Estimates, from a fitted model

# ML-estimated high-frequency permittivity; ML-estimated modulus of compression [GPa]; ML-estimated enthalpy of formation [eV/atom]
ZnCl 3.75 18.0 -1.16
Rb2.7Cs0.3NdCl6 2.50 16.0 -2.41
Nb4CsN7 9.1 135 -0.95
K$_{2}$AuCl$_{5}$ 3.29 14.2 -1.34
Hf$_{3}$Te$_{8}$Se$_{6}$ 14.2 33.7 -0.66
CsTmO$_{2}$ 3.63 87 -3.03
Pt$_{0.95}$P$_{0.05}$Sb$_{2}$ 32.8 148 -0.52
lithium metaarsenite (LiAsO$_{2}$) [P$\bar{3}$m1] 3.30 34.0 -1.81
La$_{2}$SeO$_{6}$ 3.69 115 -2.68
Br$_{11}$Cr$_{2}$Cs$_{3}$Li$_{2}$ 3.28 14.7 -1.59
Fe2MnNiO6 6.6 199 -1.68
Rb$_{2}$Ca$_{0.4}$Ba$_{0.6}$Se$_{2}$O$_{8}$ 2.64 33.1 -1.78
Sr$_{2}$Cd$_{2}$Fe$_{12}$O$_{22}$ 5.3 175 -1.85
Mg$_{0.1}$ZnCo$_{0.9}$F$_{4}$ 2.16 103 -2.55
LiCr2GaSe8 [P-1] 8.9 37.2 -0.64
CoNa4P12 [Im-3] 8.0 35.6 -0.39
CsDyO$_{4}$Si 3.07 76 -3.30
Al0.12In0.5Ga0.38P0.25As0.75 [F-43m] 10.3 70 -0.39
KGa11O17 3.40 166 -2.27
La$_{2}$GaCoO$_{6}$ 5.0 175 -2.83
Al$_{0.95}$Ga$_{0.05}$N 4.20 208 -1.60
Rb2.95Tl0.05NbS4 3.69 18.1 -1.39
CsFeW$_{2}$O$_{8}$ 3.53 37.5 -2.14
TiO$_{1.6}$Se$_{0.4}$ [P4$_{2}$/mnm] 8.0 111 -2.83